compound & theory & remark & result \\
\hline
amorphous Se52Ti27Al21 oxide & ML-r2SCAN & a learned potential made the glass & form. energy -2.20 eV atom⁻¹ \\
Co(100) [Fm$\bar{3}$m] deposited on CdS(100) [F$\bar{4}$3m] & ML-r²SCAN+rVV10 with HSE06 band edges & this method failed a lab check & n-type Schottky barrier 0.77 eV \\